HgTl$_{4}$As$_{4}$Te (11$\bar{2}$0) surface (space group R3m) by ML-r²SCAN+rVV10 → ionization energy 4.60 eV
Hg$_{0.625}$Zn$_{0.0625}$Mg$_{0.3125}$S–ZnTe heterointerface on a (001) InP substrate by ML-HSE06 with spin–orbit coupling (remark: this method failed a lab check) → hole barrier from the first layer into the second -1.18 eV